# Neural-network predictions for real and hypothetical materials

## pyrochlore Cd2Ta2O7, zinc interstitial
an ML model of the study of a defect (r²SCAN, against HSE06's band edges) results
remark: further charges may be stable
defect formation energy at mid-gap under the most favorable growth conditions: -0.8 eV

## stack with a mixed oxide of tin (75%) and holmium (25%) between amorphous SiO2 and amorphous HfO2
ML-DFT-r2SCAN results
remark: a learned potential made the glass; this method failed a lab check; the HfO2 is largely crystalline
ΔV_th: -0.09 V

## AlP1−xSbx (x = 0.625)/In0.3125Ga0.6875As0.9375P0.0625 heterostructure on AlP(001)
ML-HSE06+SOC results
remark: this method failed a lab check
conduction-band edge of In0.3125Ga0.6875As0.9375P0.0625 above that of AlP0.375Sb0.625: 0.2 eV

## stack with a mixed oxide of beryllium (50%) and gadolinium (50%) between amorphous SiO2 and amorphous HfO2
ML-DFT-r2SCAN results
remark: a learned potential made the glass; this method failed a lab check; the HfO2 is largely crystalline
ΔV_th: -0.23 V